# ML estimates for known or invented materials

With ML-r2SCAN+rVV10, we obtain for rhombohedral Pt3AlLa8Te4 (space group R-3m, no. 166) an interband part of Im ε(ω) at a photon energy of 1.25 eV of 10.8.

Calculations on hexagonal Zr5Ge4 (space group P63/mcm, no. 193) with ML-r2SCAN meta-GGA yield an interband part of Im ε(ω) at a photon energy of 1.25 eV of 20.9.

Calculations on tetragonal Ag5Cu6Mg5Y4 (space group P4/mmm, no. 123) with ML-r2SCAN meta-GGA yield an interband part of Im ε(ω) at a photon energy of 1.25 eV of 18.7.

Calculations on tetragonal AuTi2Sb3 (space group P-4m2, no. 115) with ML-r2SCAN meta-GGA yield an interband part of Im ε(ω) at a photon energy of 1.25 eV of 23.5.

Calculations on Mg2GaNi4Sb (space group Cmcm) with ML-r2SCAN meta-GGA yield an interband part of Im ε(ω) at a photon energy of 1.25 eV of 21.2.

With ML-r2SCAN+rVV10, we obtain for monoclinic Y6SiGe2Se3 (space group C2/m, no. 12) an interband part of Im ε(ω) at a photon energy of 1.25 eV of 13.5.

With ML-r2SCAN meta-GGA, we obtain for tetragonal AuZn3Ca2Ge4 (space group P-4m2, no. 115) an interband part of Im ε(ω) at a photon energy of 1.25 eV of 15.8.

Calculations on tetragonal FeRh2Hf (space group P4/mmm, no. 123) with ML-r2SCAN meta-GGA yield an interband part of Im ε(ω) at a photon energy of 1.25 eV of 23.4.